Values estimated by a neural network for materials that may not exist.

ML-r²SCAN and r²SCAN+rVV10 gives rubidium thallium bromide (RbTlBr4) (Pnna) a sub-gap reflectivity R of 0.088.

ML-r2SCAN gives GeWO4 (P2_13) a sub-gap reflectivity R of 0.093.

ML-HSE06 predicts that Sr4Cu4O4Mn3S (R3m) has a sub-gap reflectivity R of 0.164.

ML-r2SCAN predicts that Li2BaGeSe2S2 (C2) has a sub-gap reflectivity R of 0.137.

ML-r2SCAN gives C5H4LiNO3S (P-1) a sub-gap reflectivity R of 0.0594.

ML-HSE06 predicts that magnesium titanium nickel oxide (MgTiNiO4) (P-1) has a sub-gap reflectivity R of 0.118.

ML-r²SCAN and HSE06 predicts that Lu3AlO6 (Cmc21) has a sub-gap reflectivity R of 0.095.

ML-r2SCAN gives RaMg2Si2O7 (Imm2) a sub-gap reflectivity R of 0.0613.

ML-r²SCAN and HSE06 gives Cu2VO3(PO4) (Cm) a sub-gap reflectivity R of 0.099.

ML-r2SCAN predicts that calcium indium phosphide (CaIn2P2) (P6_3/mmc) has a sub-gap reflectivity R of 0.269.

ML-HSE06 predicts that Ba2Co(PO4)2 (P21/c) has a sub-gap reflectivity R of 0.0623.

ML-r2SCAN gives Ba(ORuN)I (Pnma) a sub-gap reflectivity R of 0.223.

ML-HSE06 gives strontium selenide (SrSe) (R3) a sub-gap reflectivity R of 0.132.

ML-HSE06 predicts that zinc cadmium iodide (Zn2CdI6) (Pmna) has a sub-gap reflectivity R of 0.115.

ML-HSE06 predicts that potassium zinc beryllium fluoride (KZnBe3F9) (P-6c2) has a sub-gap reflectivity R of 0.0240.

ML-r2SCAN gives silver calcium oxide (Ag2CaO2) (C2/c) a sub-gap reflectivity R of 0.169.

ML-r²SCAN and r²SCAN+rVV10 gives BaSrMgSbAs (Cmc2_1) a sub-gap reflectivity R of 0.233.

ML-HSE06 predicts that Ni2FeO2(RhO3) (P-6m2) has a sub-gap reflectivity R of 0.188.

ML-r2SCAN predicts that Ca2Sm2CdW2O12 (R-3) has a sub-gap reflectivity R of 0.128.

ML-HSE06 gives Gd4Mg2ZrTi4O18 (Pmn2_1) a sub-gap reflectivity R of 0.130.

ML-r2SCAN predicts that manganese silver oxide (MnAg2O2) (I4_1/amd) has a sub-gap reflectivity R of 0.219.

ML-r2SCAN gives Nd5As2O10Cl (C2/m) a sub-gap reflectivity R of 0.117.

ML-HSE06 gives cadmium gallium chloride (CdGa2Cl8) (C2/c) a sub-gap reflectivity R of 0.0649.

ML-r²SCAN and r²SCAN+rVV10 predicts that magnesium holmium copper selenide (MgHo2CuSe4) (Cmcm) has a sub-gap reflectivity R of 0.233.

ML-r2SCAN predicts that sodium platinum tantalum oxide (NaPtTaO5) (P2_1/c) has a sub-gap reflectivity R of 0.154.

ML-r²SCAN and HSE06 gives AgTiWO6 (C2/c) a sub-gap reflectivity R of 0.192.

ML-r²SCAN+U and PBEsol+U gives WB2O6 (P2_12_12) a sub-gap reflectivity R of 0.092.

ML-r2SCAN predicts that RbTi2(NO4)3 (Pmn2_1) has a sub-gap reflectivity R of 0.080.

ML-HSE06 predicts that Ba6Ca6Fe3ReH31 (P63mc) has a sub-gap reflectivity R of 0.126.

ML-HSE06 gives Ta4Al2Hg4O17 (Fd-3m) a sub-gap reflectivity R of 0.146.

ML-HSE06 predicts that Si2ON2 (Aea2) has a sub-gap reflectivity R of 0.078.

ML-r2SCAN predicts that Sm2Be2Pt2SO10 (R-3m) has a sub-gap reflectivity R of 0.153.